Within ML-r2SCAN, amorphous SiO2/HfO2 with a mixed-oxide dipole layer (75% Ce, 25% Y) (remark: a learned potential made the glass; this method failed a lab check; the HfO2 is largely crystalline) is found to have a ΔV_T of -0.459 V.
amorphous SiO2/HfO2 with a mixed-oxide dipole layer (50% Pb, 50% V) was studied in ML-r2SCAN (remark: a learned potential made the glass; this method failed a lab check; the HfO2 is largely crystalline), where its ΔV_T equals -0.565 V.
Within ML-r2SCAN, amorphous SiO2/HfO2 with a mixed-oxide dipole layer (50% Mo, 50% La) (remark: a learned potential made the glass; this method failed a lab check; the HfO2 is largely crystalline) is found to have a ΔV_T of -0.439 V.
SiO2/HfO2 (amorphous, oxide dipole layer with Ca/W = 50/50, Ca + W dose: 3.6×10¹⁴ atoms/cm²) was studied in ML-r2SCAN (remark: a learned potential made the glass; this method failed a lab check; the HfO2 is largely crystalline), where its ΔV_T equals -0.493 V.
SiO2/HfO2 (amorphous, oxide dipole layer with Al/Zr = 50/50, Al + Zr dose: 3.6×10¹⁴ atoms/cm²) was studied in ML-r2SCAN (remark: a learned potential made the glass; this method failed a lab check; the HfO2 is largely crystalline), where its ΔV_T equals 0.038 V.
amorphous SiO2/HfO2 with an oxide layer of 75% Ac and 25% Eu was studied in ML-r2SCAN (remark: a learned potential made the glass; this method failed a lab check; the HfO2 is largely crystalline), where its ΔV_T equals -0.587 V.
SiO2/HfO2 (amorphous, oxide dipole layer with B/Lu = 50/50, B + Lu dose: 10.9×10¹⁴ atoms/cm²) was studied in ML-r2SCAN (remark: a learned potential made the glass; this method failed a lab check; the HfO2 is largely crystalline), where its ΔV_T equals -0.186 V.
Within ML-r2SCAN, amorphous SiO2/HfO2 with a mixed-oxide dipole layer (75% P, 25% Ta) (remark: a learned potential made the glass; this method failed a lab check; the HfO2 is largely crystalline) is found to have a ΔV_T of -0.524 V.
Within ML-r2SCAN, amorphous SiO2/HfO2 with a mixed-oxide dipole layer (75% B, 25% Dy) (remark: a learned potential made the glass; this method failed a lab check; the HfO2 is largely crystalline) is found to have a ΔV_T of -0.230 V.
SiO2/HfO2 (amorphous, dipole layer: Hg oxide, cation dose: 3.6×10¹⁴/cm²) was studied in ML-r2SCAN (remark: a learned potential made the glass; this method failed a lab check; the HfO2 is largely crystalline), where its ΔV_T equals -0.661 V.
Within ML-r2SCAN, amorphous SiO2/HfO2 with a mixed-oxide dipole layer (75% Rb, 25% Sm) (remark: a learned potential made the glass; this method failed a lab check; the HfO2 is largely crystalline) is found to have a ΔV_T of -1.745 V.
Within ML-r2SCAN, amorphous SiO2/HfO2 with an oxide layer of 75% V and 25% Pr (remark: a learned potential made the glass; this method failed a lab check; the HfO2 is largely crystalline) is found to have a ΔV_T of -0.302 V.